Surrogate-model predictions

crystal  theory  remark  work of separation [J/m²]
P63/m Nb3Te4(10-10) on R-3m Sb2Te2Se(0001)  estimated r2SCAN+rVV10  this method failed a lab check: work of separation  0.71
orthorhombic IrGe(011) grown on Co2Si-type Ni2Ge(001)  estimated r2SCAN+rVV10  -  3.11
P-3m1 Ni2In3(0001) on P-3m1 CaMg2N2(0001)  estimated r2SCAN+rVV10  this method failed a lab check: work of separation  1
rhombohedral NaRhO2(0001) grown on trigonal Ac2O3(0001)  estimated r2SCAN+rVV10  -  0.51
skutterudite CoSb3(110) grown on cubic antiperovskite Na3OCl(110)  estimated r2SCAN+rVV10  -  1.19
tetragonal PtS(110) grown on orthorhombic RuP2(001)  estimated r2SCAN+rVV10  -  2.48
tetragonal Mo3B2(100) grown on rhombohedral HgIn(01-12)  estimated r2SCAN+rVV10  -  2.48
Fm-3m ScB12(110) on I4/mmm TiGa3(001)  estimated r2SCAN+rVV10  -  3.64
P-3m1 SrMg2N2(0001) on P63mc ZnO(10-10)  estimated r2SCAN+rVV10  -  1.68
cubic YIr2(111) grown on cubic PrB6(111)  estimated r2SCAN+rVV10  -  2.94
Ca(001) bonded to Ta-terminated TaN(0001) (tungsten carbide structure)  estimated r2SCAN+rVV10  this method has passed no lab check, and failed one on pairs that react  2.49
Fm-3m Al(110) on Pm-3m RbAu(100)  estimated r2SCAN+rVV10  this method failed a lab check: work of separation  1.54
β-Co(110) grown on hexagonal ScTe(10-11)  estimated r2SCAN+rVV10  -  2.77
Pmmn TaNi3(100) on Cmcm NbB(010)  estimated r2SCAN+rVV10  -  4.67
tetragonal YSi2(101) grown on B2 PrHg(110)  estimated r2SCAN+rVV10  -  1.88
Rh(001) on C-ended Ti3AlC(001) (antiperovskite structure)  estimated r2SCAN+rVV10  this method has passed no lab check, and failed one on pairs that react  4.86